Calculated results with some random noise added

With approximate HSE06, we obtain for one Zn atom in place of a host Ga atom next to Al on the Ga sublattice in hexagonal GaN an association energy for Al_Ga(0) + Zn_Ga(-1) → Al_Ga–Zn_Ga(-1) of -0.09 eV.